At the ML-r2SCAN level, Ni2PdNb2(013) surface [Immm] shows an E_vac − EF of 4.4 eV.
At the ML-r2SCAN level, Nb3Mo2Rh(010) surface [C2/m] shows an E_vac − EF of 4.4 eV.
At the ML-r2SCAN level, TiRhGaGe(111) surface [Pmmm] shows an E_vac − EF of 4.4 eV.
According to ML-r2SCAN, the (20-21) surface of CsCo6Ge8 [P6/mmm] has an E_vac − EF of 3.7 eV.